crystal; symmetry; system; functional; remark; result
PtSi (101)/CuGaS2 (101); -; -; ML-r²SCAN+rVV10; this method failed a lab check; work per unit area to separate the interface into two free surfaces 1.32 J m-2
RbAgH3; I4/mmm; (110) surface; ML-r²SCAN+rVV10; -; ionization energy 4.52 eV